# Learned estimates of DFT results for possibly hypothetical materials

ML-DFT-HSE06 gives RbRuF6 [R-3m, #166] an optical dielectric constant of 2.3. ML-DFT-HSE06 predicts that Sm2CaIrO6 [P21/c, #14] has an optical dielectric constant of 4.7. ML-DFT-HSE06 gives DyBi2O4I [C2/c, #15] an optical dielectric constant of 5.5. ML-DFT-r2SCAN gives NaBe2CO4 [Pm, #6] an ε∞ (r2SCAN) of 2.6. ML-r2SCAN+U and HSE06 predicts that SrFe4O8 [P-1, #2] has an optical dielectric constant of 5.3. ML-DFT-HSE06 gives Ti3Mn6GaPd3O24 [P21, #4] an optical dielectric constant of 7.3. ML-DFT-HSE06 predicts that Ca2Ba2(CN2)N2 [Pnma, #62] has an optical dielectric constant of 4.6. ML-DFT-HSE06 gives Mg15CoTe7S9 [C2/c, #15] an optical dielectric constant of 5.6. ML-r2SCAN and r2SCAN+rVV10 gives NaBaMgGeN3 [C2/m, #12] an optical dielectric constant of 5.1. ML-DFT-HSE06 gives Ra2YAg5S6 [Pmmm, #47] an optical dielectric constant of 6.1. ML-DFT-r2SCAN gives Ga2MoO6 [P63/mmc] an ε∞ (r2SCAN) of 5.1. ML-DFT-HSE06 gives K2AgWF6 [P-1, #2] an optical dielectric constant of 2.3.